Neural-network predictions (not first-principles results):

Q: What does an ML model of the study of adsorption in HSE06 (starting from r2SCAN's structures) give for the (10-2) surface of Mg4Zr4Ta2Mo6Al2C9 (C2/m)?
A: The hybrid-DFT (HSE06) adsorption energy for *O is -2.27 eV.

Q: What does ML-RPBE give for a (130) slab of LaTa2C4 (Cmcm, No. 63)?
A: The *NH2 adsorption energy ΔE from RPBE is -0.71 eV.

Task: estimate the ML-RPBE result for the (010) surface of CaBiO3 (Pnma).
Answer: DFT (RPBE) adsorption energy for C* 3.39 eV

Q: What does ML-RPBE give for the (110) surface of Nd2Mo2C3 (C2/m)?
A: The DFT (RPBE) adsorption energy for N* is -1.21 eV.

Task: estimate the ML-RPBE result for a (210) slab of orthorhombic Co2P.
Answer: DFT (RPBE) adsorption energy for H* -0.54 eV

Task: estimate the ML-RPBE result for a (100) slab of Y2SnTe (I4_1/amd, No. 141).
Answer: DFT (RPBE) adsorption energy for H* 0.24 eV

Q: What does ML-RPBE give for a (10-110) slab of Zr5HN4 (R-3m, No. 166)?
A: The DFT (RPBE) adsorption energy for H* is -0.39 eV.

Task: estimate the ML model of the study of adsorption in HSE06 (starting from r2SCAN's structures) result for the (001) surface of Y6In6AsS6 (I4/mcm).
Answer: hybrid-DFT (HSE06) adsorption energy for *H 0.23 eV

Task: estimate the ML-RPBE result for a (001) slab of ZrAlCr4C2 (P4/nmm, No. 129).
Answer: *NH adsorption energy ΔE from RPBE -0.99 eV

Q: What does ML-BEEF-vdW, on RPBE's structures give for a (010) slab of Ti2VPd5 (Ibam, No. 72)?
A: The H adsorption energy (BEEF-vdW) is -0.42 eV.

Q: What does ML-r²SCAN give for a (0001) slab of Y2CrFe (R3m, No. 160)?
A: The E_ads(N) from r2SCAN is -2.30 eV.

Q: What does an ML model of the study of adsorption in HSE06+D4 (starting from r2SCAN's structures) give for a (001) slab of CsTi4C2N3 (Immm, No. 71)?
A: The adsorption energy ΔE_H calculated with HSE06+D4 is 0.01 eV.

Task: estimate the ML-RPBE result for a (010) slab of Ba2Au3In2 (C2/m, No. 12).
Answer: DFT (RPBE) adsorption energy for S* -1.63 eV

Task: estimate the ML model of the study of adsorption in HSE06 (starting from r2SCAN's structures) result for a (0001) slab of Hf2ZrB6Ru3 (R-3m, No. 166).
Answer: hybrid-DFT (HSE06) adsorption energy for *O 0.22 eV

Task: estimate the ML model of the study of adsorption in HSE06 (starting from r2SCAN's structures) result for a (010) slab of ErScAl7Cr6Ga2 (Immm, No. 71).
Answer: hybrid-DFT (HSE06) adsorption energy for *F -1.98 eV

Q: What does ML-RPBE give for a (110) slab of Heusler Co2MnGe?
A: The *COOH adsorption energy ΔE from RPBE is -1.06 eV.

Q: What does ML-RPBE give for a (11-1) slab of La6Au2CO (P2_1/c, No. 14)?
A: The DFT (RPBE) adsorption energy for O* is -2.95 eV.

Q: What does ML-RPBE give for the (110) surface of Th4ZnCdGa2 (C2/m)?
A: The DFT (RPBE) adsorption energy for C* is 1.54 eV.

Q: What does ML-RPBE give for a (010) slab of Zr4TiVNiTe11 (P2_1/m, No. 11)?
A: The DFT (RPBE) adsorption energy for C* is 3.31 eV.

Q: What does an ML model of the study of adsorption in HSE06+D4 (starting from r2SCAN's structures) give for the (10-1) surface of BaAl2O4 (P21)?
A: The E_ads of NH3 (HSE06+D4) is -1.30 eV.

Q: What does ML-r²SCAN give for a (11-20) slab of PbMo6S6Cl2 (R-3, No. 148)?
A: The E_ads(O) from r2SCAN is 0.56 eV.

Q: What does ML-r²SCAN give for a (101) slab of GaAs (Pnma, No. 62)?
A: The E_ads(C) from r2SCAN is 4.26 eV.

Task: estimate the ML model of the study of adsorption in HSE06 (starting from r2SCAN's structures) result for the (102) surface of ZnBeTe2 (I-42d).
Answer: hybrid-DFT (HSE06) adsorption energy for *H 1.40 eV

Q: What does ML-r²SCAN give for a (105) slab of CoB (I4_1/amd, No. 141)?
A: The E_ads(N) from r2SCAN is -0.32 eV.

Q: What does ML-RPBE give for a (001) slab of PtNi4Pb (P4/nmm, No. 129)?
A: The DFT (RPBE) adsorption energy for H* is -0.03 eV.

Task: estimate the ML-RPBE result for a (102) slab of CdSiAsP (I2_12_12_1, No. 24).
Answer: DFT (RPBE) adsorption energy for O* -0.01 eV

Q: What does an ML model of the study of adsorption in HSE06 (starting from r2SCAN's structures) give for a (100) slab of LaCo2 (Fd-3m, No. 227)?
A: The E_ads of COOH (HSE06) is -2.51 eV.

Task: estimate the ML-r²SCAN result for a (101) slab of MgPdPt (Pnma, No. 62).
Answer: E_ads(F) from r2SCAN -1.31 eV

Task: estimate the ML model of the study of adsorption in HSE06+D4 (starting from r2SCAN's structures) result for a (010) slab of Co4Pt3S5 (Pc, No. 7).
Answer: adsorption energy ΔE_H calculated with HSE06+D4 -0.66 eV

Q: What does an ML model of the study of adsorption in HSE06+D4 (starting from r2SCAN+rVV10's structures) give for a (310) slab of Zr6TiPd (I4/mmm, No. 139)?
A: The adsorption energy ΔE_O calculated with HSE06+D4 is -3.63 eV.

Q: What does ML-RPBE give for a (10-14) slab of Sc4Rh3Sn (R-3m, No. 166)?
A: The DFT (RPBE) adsorption energy for O* is -2.16 eV.

Q: What does an ML model of the study of adsorption in HSE06 (starting from r2SCAN's structures) give for a (20-1) slab of Y7Zr3FeGe4 (C2/m, No. 12)?
A: The E_ads of CO (HSE06) is -2.70 eV.